formula, space group, case, functional, remark, result
elemental ruthenium (Ru), P6_3/mmc, isolated Cr solute atom, ML-DFT-r2SCAN, -, heat of solution from its element 0.2 eV
YVO4, I41/amd, -, ML-r2SCAN+U, -, estimated band gap 3.4 eV
P63mc GaN(10-10) on F-43m YPtSb(110), -, -, ML-r2SCAN+rVV10 with HSE06 band edges, -, valence offset (film less substrate) -2.3 eV
I4/mmm Tb2O2Te(101) on Pna21 BeSiN2(100), -, -, ML-r2SCAN+rVV10 with HSE06 band edges, 4f levels left out, valence offset (film less substrate) 2.0 eV
NbVTe4, P2/m, -, ML-r2SCAN+rVV10, -, energy of formation -0.5 eV/atom
CuTaO3F, P-1, -, ML-DFT-r2SCAN, without LO-TO splitting, top optical phonon 932 cm-1
Si1−xGex (x = 0.75)/GaAs1−xPx (x = 0.4375) heterostructure grown on In0.082Ga0.918As(001), -, -, ML-HSE06+SOC, this method failed a lab check, hole barrier from the first layer into the second 0.5 eV
TbB3O6, C2/c, -, ML-DFT-r2SCAN, -, energy of formation -3.0 eV/atom
amorphous Co53Y31B16 (at.%), -, -, ML-DFT-r2SCAN, a learned potential made the glass; the modulus is about 15% above a fully relaxed glass's, Young's modulus 81 GPa
MgSnAs2, I-42d, interstitial As, ML-DFT-HSE06, further charges may be stable, transition level above valence band (0/-1) 1.0 eV
amorphous Si13As43Te34Se10 (at.%), -, -, ML-r2SCAN+rVV10, a learned potential made the glass, density 4.7 g/cm³
(11-20)-oriented PdAl2Te3 surface, P6_3/mmc, -, ML-r2SCAN+rVV10, -, surface energy 0.4 J/m2
RbTiPo2, C2/c, -, ML-r2SCAN+rVV10, -, mean electron mass 1.8 m_e
YNiTe2, P4/mbm, "neutral nickel vacancy defect (Vac_{Ni}), Ni-rich", ML-r2SCAN+rVV10, -, defect formation energy -0.4 eV
CsRbBa2Ge2Se7, Ama2, at 300 K, ML-r2SCAN+rVV10, -, isotopically pure lattice thermal conductivity 0.4 W/(m K)
amorphous (MgO)0.684(Al2O3)0.228(Ta2O5)0.038(SiO2)0.051, -, -, ML-DFT-HSE06, a learned potential made the glass, estimated gap with tail states 4.9 eV